PtSe2 monolayer contacted by Ag(100) | ML-r2SCAN+rVV10 | unrelaxed work of separation: 0.91 J/m²
phosphorene monolayer contacted by Al(100) | ML-r2SCAN+rVV10 | unrelaxed work of separation: 0.70 J/m²
PdS2 monolayer contacted by CoSi2(111) | ML-r2SCAN+rVV10 | unrelaxed work of separation: 1.14 J/m²
Bi2Te3 monolayer contacted by Pd(100) | ML-r2SCAN+rVV10 | unrelaxed work of separation: 2.42 J/m²
WS2 monolayer contacted by Rh(110) | ML-r2SCAN+rVV10 | unrelaxed work of separation: 1.67 J/m²
GaSe monolayer contacted by Cu3Au(111) | ML-r2SCAN+rVV10 | unrelaxed work of separation: 0.56 J/m²
monolayer PtTe2 on VS2 | ML-r2SCAN+rVV10 | unrelaxed work of separation: 0.34 J/m²
monolayer SnO on Rh(110) | ML-r2SCAN+rVV10 | unrelaxed work of separation: 2.83 J/m²
ZrS2 monolayer contacted by Ir(110) | ML-r2SCAN+rVV10 | unrelaxed work of separation: 2.36 J/m²
MoSi2N4 monolayer contacted by Ta(110) | ML-r2SCAN+rVV10 | unrelaxed work of separation: 0.35 J/m²
GaSe monolayer contacted by NiAl(110) | ML-r2SCAN+rVV10 | unrelaxed work of separation: 0.32 J/m²
monolayer α-In2Se3 (tetrahedral In down) on NiAl(110) | ML-r2SCAN+rVV10 | unrelaxed work of separation: 0.34 J/m²